Approximate values from a learned model for real and hypothetical materials (not first-principles results).

We ran ML-r²SCAN+rVV10 on a TiTe2 contact to single-layer Bi2Te3 and found that its work of adhesion W_adh for rigid separation is 0.25 J/m^2.
When monolayer α-In2Se3 (tetrahedral In down) on Ti(11-20) is calculated with ML-r²SCAN+rVV10, the work of adhesion W_adh for rigid separation is 6.37 J/m^2.
We ran ML-r²SCAN+rVV10 on a Pt3Sn(111) contact to single-layer GeS and found that its work of adhesion W_adh for rigid separation is 1.75 J/m^2.
We ran ML-r²SCAN+rVV10 on monolayer InSe on Re(0001) and found that its work of adhesion W_adh for rigid separation is 2.33 J/m^2.
When a Sb(01-12) contact to single-layer α-In2Se3 (octahedral In down) is calculated with ML-r²SCAN+rVV10, the work of adhesion W_adh for rigid separation is 0.36 J/m^2.
When a Cd(10-10) contact to single-layer SnS2 is calculated with ML-r²SCAN+rVV10, the work of adhesion W_adh for rigid separation is 0.50 J/m^2.
We ran ML-r²SCAN+rVV10 on a Ti3C2Cl2 contact to single-layer WSSe (Se side down) and found that its work of adhesion W_adh for rigid separation is 0.29 J/m^2.
We ran ML-r²SCAN+rVV10 on a PdTe2 contact to single-layer ZrS2 and found that its work of adhesion W_adh for rigid separation is 0.26 J/m^2.
We ran ML-r²SCAN+rVV10 on monolayer MoTe2 on Td-WTe2 and found that its work of adhesion W_adh for rigid separation is 0.29 J/m^2.
When an Al(110) contact to single-layer SnO is calculated with ML-r²SCAN+rVV10, the work of adhesion W_adh for rigid separation is 0.63 J/m^2.
We ran ML-r²SCAN+rVV10 on monolayer InSe on Pt3Sn(111) and found that its work of adhesion W_adh for rigid separation is 0.57 J/m^2.
When a Mo(111) contact to single-layer PdSe2 is calculated with ML-r²SCAN+rVV10, the work of adhesion W_adh for rigid separation is 5.21 J/m^2.
We ran ML-r²SCAN+rVV10 on an Ag(111) contact to single-layer antimonene and found that its work of adhesion W_adh for rigid separation is 0.90 J/m^2.
When a Zn(10-10) contact to single-layer PtS2 is calculated with ML-r²SCAN+rVV10, the work of adhesion W_adh for rigid separation is 0.51 J/m^2.
We ran ML-r²SCAN+rVV10 on a Zn(10-10) contact to single-layer PtTe2 and found that its work of adhesion W_adh for rigid separation is 0.53 J/m^2.
We ran ML-r²SCAN+rVV10 on a Fe(110) contact to single-layer InSe and found that its work of adhesion W_adh for rigid separation is 2.31 J/m^2.
When a Tl(10-10) contact to single-layer h-BN is calculated with ML-r²SCAN+rVV10, the work of adhesion W_adh for rigid separation is 0.26 J/m^2.
We ran ML-r²SCAN+rVV10 on monolayer GaS on VN(100) and found that its work of adhesion W_adh for rigid separation is 0.49 J/m^2.
When monolayer HfSe2 on Re(0001) is calculated with ML-r²SCAN+rVV10, the work of adhesion W_adh for rigid separation is 1.24 J/m^2.
We ran ML-r²SCAN+rVV10 on an IrTe2 contact to single-layer MoSSe (S side down) and found that its work of adhesion W_adh for rigid separation is 0.32 J/m^2.
When monolayer GaTe on TaN(110) is calculated with ML-r²SCAN+rVV10, the work of adhesion W_adh for rigid separation is 1.56 J/m^2.
When a Sn(100) contact to single-layer α-In2Se3 (tetrahedral In down) is calculated with ML-r²SCAN+rVV10, the work of adhesion W_adh for rigid separation is 0.30 J/m^2.
We ran ML-r²SCAN+rVV10 on a TiSe2 contact to single-layer SnSe and found that its work of adhesion W_adh for rigid separation is 0.38 J/m^2.
When an As(0001) contact to single-layer PtS2 is calculated with ML-r²SCAN+rVV10, the work of adhesion W_adh for rigid separation is 0.28 J/m^2.
When monolayer PbI2 on Ir(100) is calculated with ML-r²SCAN+rVV10, the work of adhesion W_adh for rigid separation is 1.65 J/m^2.
When a TiC(100) contact to single-layer ZrSe2 is calculated with ML-r²SCAN+rVV10, the work of adhesion W_adh for rigid separation is 0.54 J/m^2.
When monolayer α-In2Se3 (tetrahedral In down) on PtTe2 is calculated with ML-r²SCAN+rVV10, the work of adhesion W_adh for rigid separation is 0.29 J/m^2.
When monolayer GaSe on Ir(111) is calculated with ML-r²SCAN+rVV10, the work of adhesion W_adh for rigid separation is 0.88 J/m^2.
We ran ML-r²SCAN+rVV10 on a ZrC(100) contact to single-layer h-BN and found that its work of adhesion W_adh for rigid separation is 0.36 J/m^2.
When monolayer BiOBr on AuIn2(111) is calculated with ML-r²SCAN+rVV10, the work of adhesion W_adh for rigid separation is 0.28 J/m^2.
When a Sc(0001) contact to single-layer α-In2Se3 (octahedral In down) is calculated with ML-r²SCAN+rVV10, the work of adhesion W_adh for rigid separation is 6.59 J/m^2.
We ran ML-r²SCAN+rVV10 on an Al(111) contact to single-layer ZrS3 and found that its work of adhesion W_adh for rigid separation is 0.42 J/m^2.